intermetallic HfCo$_4$Ga (Cmmm), (131) slab by ML-DFT (r2SCAN) → surface formation energy 2.2 J/m2
calcium zirconium oxide (Ca$_2$ZrO$_4$) (I4/mmm), V$_\text{Ca}$ by ML-hybrid DFT (HSE06) (remark: further charges may be stable) → (0/−1) thermodynamic transition level above the valence band edge 0.8 eV
Ag(111)/CaTiO$_3$(100) by ML-r²SCAN+rVV10 with HSE06 band edges → φ$_{Bn}$ 0.3 eV
melt-quenched amorphous As$_{25}$Ge$_{26}$Se$_{20}$Te$_{29}$ by an ML model of a learned potential → density ρ 4.8 g/cm3
rubidium lead indium bromide (RbPbInBr$_6$) (P312) by ML-r²SCAN+rVV10 → m$_e$* 1.1 mₑ
amorphous Al46Fe34Hf20 oxide by ML-r²SCAN+rVV10 (remark: a learned potential made the glass) → density ρ 5.5 g/cm3
Cu$_2$ZnSnS$_4$(001) with a Si$_3$Ge(112) [diamond structure (110)] overlayer, lattice match 3 by ML-r²SCAN+rVV10 with HSE06 band edges → valence-band offset (Si$_3$Ge minus Cu$_2$ZnSnS$_4$) 0.5 eV
Ba$_3$Pt$_3$WSe$_2$O$_{18}$ (P312), H$_\text{i}$ by ML-hybrid DFT (HSE06) (remark: further charges may be stable) → (+1/0) thermodynamic transition level above the valence band edge 2.1 eV